YNi₂RuB [P4/mmm]
functional: ML-r²SCAN
plasma frequency: 2.01 eV

(001)-oriented Ba₂LuSbO₆ surface [C2/m], from the bulk band edges
functional: ML-HSE06
VBM depth below vacuum: 4.47 eV

Ac₄LaGdTe₃O₆ [P2₁/c]
functional: ML-DD-r²SCANH with spin-orbit coupling
estimated VBM–CBM gap: 2.96 eV

AlAs/In₀.₅Al₀.₄₃₇₅Ga₀.₀₆₂₅As on InP(001)
functional: ML-HSE06 with spin–orbit coupling
remark: this method failed a lab check
CBO (In₀.₅Al₀.₄₃₇₅Ga₀.₀₆₂₅As − AlAs): -0.18 eV

Ba₄Sb₂O(101) [I4/mmm] covered by Rb₂HgO₂(001) [I4/mmm]
functional: ML-r²SCAN+rVV10 with HSE06 band edges
VBO (Rb₂HgO₂ − Ba₄Sb₂O): -2.89 eV

As(011̄2)–ML phosphorene interface
functional: ML-r²SCAN+rVV10 with HSE06 band edges
remark: this method failed a lab check
n-type SBH: 0.61 eV

ZrPt electrode on amorphous HfSiO₄
functional: ML-r²SCAN
remark: a learned potential made the glass
work of separation W_sep without relaxation: 2.19 J m-2

(110)-oriented RbAlTe₂ surface [I4/mcm]
functional: ML-r²SCAN+rVV10
VBM depth below vacuum: 3.26 eV

Mg₄AgRh₁₂ [Im3̄m]
functional: ML-r²SCAN
shear modulus of elasticity: 76 GPa

Ca₃Ni₂RhSb₃ [Pnma], neutral V(Ca) center, Ca-rich limit
functional: ML-r²SCAN
energy of formation: 2.90 eV

Rh(111)–ML BiOCl interface
functional: ML-r²SCAN+rVV10
ideal work of separation (unrelaxed): 0.57 J m-2

amorphous Hf81Ca19 oxynitride with 45% N
functional: ML-r²SCAN+rVV10
remark: a learned potential made the glass
modulus of elasticity: 140 GPa

SrO₂ [C2/c], N(O) center
functional: ML-HSE06
remark: further charges may be stable
E(+/0) - E_VBM: 1.44 eV

Nb₂O₅(001) [C2/c] covered by HoAuSn(110) [F4̄3m], lattice match 2
functional: ML-r²SCAN+rVV10 with HSE06 band edges
remark: 4f levels left out
VBO (HoAuSn − Nb₂O₅): 3.90 eV

ordered PuSe₀.₂S₀.₈ [Immm]
functional: ML-r²SCAN+rVV10
shear modulus of elasticity: 44.2 GPa

monolayer SnSe on ZrSiS
functional: ML-r²SCAN+rVV10
ideal work of separation (unrelaxed): 0.39 J m-2

(010)-oriented Ca₂HgTe₃ surface [Cc]
functional: ML-r²SCAN
VBM depth below vacuum: 5.58 eV

Bi₄V₂O₁₁ [C2], Mo(V) center
functional: ML-HSE06
remark: further charges may be stable
E(+/0) - E_VBM: 2.76 eV

film of Ag₂BaS₂(0001) [P3̄m1] on SrCaSi(100) [Pnma]
functional: ML-r²SCAN+rVV10
remark: this method failed a lab check
work of interfacial separation: 1.69 J m-2

AlZn₂SNF₂ [I4₁/amd], at 300 kelvin
functional: ML-r²SCAN
κL (isotopically pure): 5.0 W/(m K)

(001)-oriented Ba₃LaCdAu₆ surface [Fmmm]
functional: ML-RPBE
DFT-RPBE adsorption energy E_ads of O: -0.75 eV

InP₀.₆₂₅As₀.₃₇₅/Al₀.₁₂₅In₀.₈₇₅Sb on InP(001)
functional: ML-HSE06 with spin–orbit coupling
remark: this method failed a lab check
CBO (In₀.₈₇₅Al₀.₁₂₅Sb − InAs₀.₃₇₅P₀.₆₂₅): 0.40 eV

amorphous AlN₀.₂₇O₁.₀₉ in contact with GaSb
functional: ML-r²SCAN with hybrid band edges
remark: a learned potential made the glass; this method failed a lab check
CBO (Al₁O₁.₀₉N₀.₂₇ − GaSb): 2.05 eV

(001)-oriented ScIn₅GaAl₅O₁₈ surface [Cm]
functional: ML-r²SCAN
ΔE_CH₃* (r2SCAN): 0.72 eV

(120)-oriented NaLi₃GeO₄ surface [I4/m], from the bulk band edges
functional: ML-HSE06
VBM depth below vacuum: 6.44 eV

BiSSe [C2/m]
functional: ML-r²SCAN and r²SCAN+rVV10
static relative permittivity: 45.1

C₁₂H₁₈Co₃N₄O₁₈ [P1̄]
functional: ML-r²SCAN+U
hole eff. mass: 16.4 m0

Zr6CdSe2 [P-62m]
functional: ML-r²SCAN
plasma frequency: 2.08 eV

InAl₂F₉ [P321]
functional: ML-HSE06
estimated VBM–CBM gap: 7.97 eV

Ba₄MgSi₂N₆ [Fddd], La(Ba) center
functional: ML-r²SCAN with HSE06 band edges
remark: further charges may be stable
E(+/0) - E_VBM: 2.55 eV

(201̄)-oriented Y₅NbN₆ surface [C2/m]
functional: ML-r²SCAN
E_vac − EF: 2.28 eV

K₂ReCl₆ [Fm3̄m]
functional: ML-r²SCAN+rVV10
shear modulus of elasticity: 10.0 GPa